{"compound": "podlesnoite (BaCa2(CO3)2F2)", "system": "fluorine-site sulfur", "method": "ML-HSE06", "remark": "further charges may be stable", "(+/0) thermodynamic transition level above the valence band edge [eV]": 2.47}
{"compound": "NaNbMo3Se6La2", "space_group": "P63/mmc", "method": "ML-r2SCAN+rVV10", "modulus of rigidity [GPa]": 37.1}
{"compound": "NaZnSnAs", "space_group": "P212121", "method": "ML-HSE06", "estimated band gap [eV]": 0.66}
{"compound": "RbCs2GaAs2", "space_group": "P31", "method": "ML-r2SCAN+rVV10", "valence-band hole effective mass [m₀]": 2.26}
{"compound": "Lu2SiO5", "space_group": "C2/c", "method": "ML-r2SCAN", "B_0 [GPa]": 118}
{"compound": "amorphous La68Nb32 oxide", "method": "ML-r2SCAN", "remark": "a learned potential made the glass", "static k value": 24.1}
{"compound": "GaAs/In0.3125Ga0.6875As0.9375P0.0625 heterostructure on a (110) InP substrate", "method": "ML-HSE06+SOC", "remark": "this method failed a lab check", "VBO (GaAs − In0.3125Ga0.6875As0.9375P0.0625) [eV]": 0.09}
{"compound": "cubic PdCu3(110) deposited on face-centered cubic Au(100)", "method": "ML-r2SCAN+rVV10", "remark": "this method failed a lab check", "ideal work of separation [J/m2]": 3.06}
{"compound": "BSiON glass (20.4 at.% B, 19.6 at.% Si, 40.8 at.% O and 19.2 at.% N)", "method": "ML-r2SCAN with HSE06's shift", "remark": "a learned potential made the glass; this method failed a lab check", "estimated Tauc gap [eV]": 5.36}
{"compound": "rhombohedral perovskite LaCuO3(11-20) deposited on cubic C(111), fit 2", "method": "ML-r2SCAN+rVV10", "remark": "this method failed a lab check", "ideal work of separation [J/m2]": 4.28}
{"compound": "Sr2SnO4", "space_group": "Fddd", "method": "ML-r2SCAN", "remark": "without LO-TO splitting", "highest phonon wavenumber at q = 0 (without LO–TO splitting) [1/cm]": 676}
{"compound": "C17H14NOV", "space_group": "P-1", "method": "ML-r2SCAN+rVV10", "electron band mass [m₀]": 12.6}